Approximate values from a learned model (not first-principles results).

[ML-HSE06 hybrid DFT] BaGa₄O₇ in No. 31, Y_Ga defect (remark: further charges may be stable): transition level above valence band (0/-1) = 4.99 eV
[ML-r2SCAN with HSE06 band edges] Ca2ScSbO6 in P21/c, C on Sb's site (remark: further charges may be stable): transition level above valence band (0/-1) = 1.75 eV
[ML-r2SCAN+rVV10 with HSE06 band edges] Al₂GeTe in No. 155, Te_Al defect (remark: further charges may be stable): transition level above valence band (0/-1) = 0.72 eV
[ML-r2SCAN with HSE06 band edges] KRbSr₆Si₄O₁₅ in No. 13, Va_K defect (remark: further charges may be stable): transition level above valence band (0/-1) = 1.38 eV
[ML-DD-RSH-CAM] Mg₂Si₂As₃P in No. 5, Al_Si defect (remark: further charges may be stable): transition level above valence band (0/-1) = 0.08 eV
[ML-DD-RSH-CAM] SiTeS in No. 154, Va_Te defect (remark: further charges may be stable): transition level above valence band (0/-1) = 2.38 eV
[ML-DD-RSH-CAM] TlPbAs3S6 in Fdd2, Tl on As's site (remark: further charges may be stable): transition level above valence band (0/-1) = 1.17 eV
[ML-r2SCAN with HSE06 band edges] Ca₂BeZn₆N₆ in No. 164, Zn_Ca defect (remark: further charges may be stable): transition level above valence band (0/-1) = 1.91 eV